Predictions of a model fitted to DFT for materials that may not exist (not first-principles results):

| formula | space group | theory | effective mass of electrons [m_e] |
|---|---|---|---|
| KAuSeS | P21 | ML-r²SCAN | 0.77 |
| CsRbLa2Mg2Cl12 | P-31c | ML-r2SCAN+rVV10 | 46 |
| CsTlCaBr6 | P312, trigonal | ML-r2SCAN+rVV10 | 1.15 |
| YMgScZrO6 | R3, rhombohedral | ML-r²SCAN | 4.3 |
| Ba2PbO4 | Pbam, orthorhombic | ML-r²SCAN | 0.45 |
| Mg5FeSe6 | C2/m, monoclinic | ML-r2SCAN+U | 8.2 |
| HfNiGe | F-43m, cubic | ML-r²SCAN | 0.68 |
| CsBaBS3 | P-1 | ML-r²SCAN | 1.62 |
| Ba3NiC6 | P-1, triclinic | ML-r²SCAN | 0.86 |
| HfPa2(Tl2O7)2 | P-1, triclinic | ML-r2SCAN+U | 0.51 |
| CaAlGeH | P4/n | ML-r²SCAN | 0.33 |
| ZrTi2Pt4Sb4 | I-42m, tetragonal | ML-r²SCAN | 0.95 |
| Li5MnF8 | Cmmm, orthorhombic | ML-r2SCAN+U+rVV10 | 20.2 |
| SrCu3Hf4O12 | Im-3, cubic | ML-r²SCAN | 8.1 |
| V4Sb6W5O40 | P63/m | ML-r2SCAN+rVV10 | 3.3 |
| Li4BaP2 | R-3m, rhombohedral | ML-r2SCAN+rVV10 | 0.46 |
| Hg2B8PdO16 | Pnma, orthorhombic | ML-r²SCAN | 3.0 |
| Sr2CrO3Br | P4/nmm, tetragonal | ML-r2SCAN+U+rVV10 | 5.4 |
| K7Na12ScW2O26 | P-3m1, trigonal | ML-r2SCAN+rVV10 | 2.45 |
| Cs2KUCl6 | Fm-3m, cubic | ML-r2SCAN+U+rVV10 | 0.98 |
| KBaSc(BO3)2 | R3m, rhombohedral | ML-r²SCAN | 1.10 |
| Na3LaAs2S6O2 | P-1, triclinic | ML-r²SCAN | 1.43 |
| Sr5CaMg3As6 | Pc | ML-r2SCAN+rVV10 | 0.40 |
| Rb3Au3Sn2 | R-3m, rhombohedral | ML-r2SCAN+rVV10 | 0.33 |
| ThClF3 | Pnma, orthorhombic | ML-r²SCAN | 19.2 |
| Sr3IrAsH5 | P-6, hexagonal | ML-r²SCAN | 1.02 |
| Rb3LaSb2O6 | P-3m1, trigonal | ML-r2SCAN+rVV10 | 1.09 |
| Cu2TaNbSe4 | P-6m2 | ML-r²SCAN | 0.61 |
| RhTaO4 | C2/m | ML-r²SCAN | 0.90 |
| Ba2Na2TlP7 | P-1, triclinic | ML-HSE06 with spin-orbit coupling where it matters, over all directions | 0.59 |
| K2LiMnO4 | Fddd, orthorhombic | ML-r2SCAN+U | 8.7 |
| CoVO4 | I41/amd, tetragonal | ML-HSE06 with spin-orbit coupling where it matters, over all directions | 1.46 |